Estimates, from a fitted model

Columns: ML-estimated volume per atom [Å³]; ML-estimated Debye temperature Θ_D [K]; ML-estimated room-temperature thermal conductivity [W/m·K]; ML-estimated bulk modulus [gigapascals]
Rb3Cu2F6.95O0.05: 16.14 265 1.43 37.9
Sr3BAsO3: 19.59 335 2.54 55
K2ZnCoC6N6: 17.03 298 1.84 36.9
Mn2ZnO: 12.40 380 7.3 107
Mg4Cu2Al3Cl21: 23.4 231 1.20 19.0
YSi4Rh4: 15.00 459 16.3 189
Ba2AlTiSi2O9F: 13.53 477 1.72 98
RbTlSb2F12: 16.77 174 0.93 15.6